Estimates, from a fitted model

For each compound: ML-estimated elastic constant C13 [GPa]; ML-estimated volume per atom [Å³]; ML-estimated melting temperature [K]
O9 Sr3 Y4 58, 15.6, 2432
Be0.86Sr0.14O (P63mc) 80, 8.9, 1967
Sr(HO)2 10.4, 12.0, 1016
B2 C3 N6 22.6, 12.7, 617
Be0.2Al0.8 49.3, 15.4, 965
As3 Ge1 Te3 25.0, 26, 718
Os1 Zn2 (P63/mmc) 110, 14.2, 1533
Er1 Ho1 O3 115, 13.9, 2518